Surrogate-model predictions

the orthorhombic Ni2Ge (001)/α2-Ti3Al (0001) interface was studied in ML-predicted r2SCAN+rVV10, where its work of separation equals 4.6 J/m².
the fcc Pd (111)/tetragonal BaCu2O2 (001) interface was studied in ML-predicted r2SCAN+rVV10 (remark: this method failed a lab check: work of separation), where its work of separation equals 1.5 J/m².
the α-Ga (111)/hcp Os (10-11) interface was studied in ML-predicted r2SCAN+rVV10, where its work of separation equals 4.1 J/m².
Within ML-predicted r2SCAN+rVV10, the CsCl-type NdCd (111)/rhombohedral Al2O3 (0001) interface (remark: this method failed a lab check: work of separation) is found to have a work of separation of 2.2 J/m².
the tetragonal Nb5Te4 (110)/hexagonal LaCu2 (0001) interface was studied in ML-predicted r2SCAN+rVV10, where its work of separation equals 1.3 J/m².
the cubic ZrRu (100)/tetragonal Pd4S (001) interface was studied in ML-predicted r2SCAN+rVV10, where its work of separation equals 5.1 J/m².
an Al (111) coating on diamond-type C (001) was studied in ML-predicted r2SCAN+rVV10 (remark: this method failed its lab check), where its work of separation equals 2.8 J/m².
the L10 MnPt (001)/monoclinic CuAl (10-1) interface was studied in ML-predicted r2SCAN+rVV10, where its work of separation equals 3.4 J/m².
Within ML-predicted r2SCAN+rVV10, P-6m2 WN(0001) on Pm-3m KHgF3(110) (remark: this method failed a lab check: work of separation) is found to have a work of separation of 2.4 J/m².
P-6m2 TaN(11-20) on Pm-3m HoHg(111) was studied in ML-predicted r2SCAN+rVV10, where its work of separation equals 3.1 J/m².
the hexagonal Ti2AlC (0001)/rhombohedral CuInO2 (11-20) interface was studied in ML-predicted r2SCAN+rVV10 (remark: this method failed a lab check: work of separation), where its work of separation equals 4.1 J/m².
the β-Ta2N (0001)/tetragonal TiH2 (101) interface was studied in ML-predicted r2SCAN+rVV10, where its work of separation equals 4.3 J/m².
R-3m RbSmS2(0001) on P-3m1 SnS2(0001) was studied in ML-predicted r2SCAN+rVV10, where its work of separation equals 0.3 J/m².
the AlB2-type YSi2 (11-20)/fcc Pd (111) interface was studied in ML-predicted r2SCAN+rVV10, where its work of separation equals 3.9 J/m².
the hexagonal NbAu2 (10-10)/hexagonal Ru (10-11) interface was studied in ML-predicted r2SCAN+rVV10, where its work of separation equals 5.5 J/m².
Within ML-predicted r2SCAN+rVV10, the hexagonal Ho (0001)/cubic Rb2TeCl6 (111) interface (remark: this method failed a lab check: work of separation) is found to have a work of separation of 1.9 J/m².